Q: What does ML-r2SCAN give for AlSc2C MAX phase?
A: The maximum plasma frequency is 4.36 eV.

Task: estimate the ML-r2SCAN result for In2SrSe4 (No. 82).
Answer: in-plane electron effective mass m*ab 0.231 mₑ

Task: estimate the ML-r2SCAN result for Pd3Os4Hg3Zn5Zr6 (No. 12).
Answer: interband ε2 at 0.75 eV 44.4

Task: estimate the ML-r2SCAN+U shifted to the HSE06 gap result for ReK3F7 (No. 8).
Answer: RI (long-wavelength limit) 1.463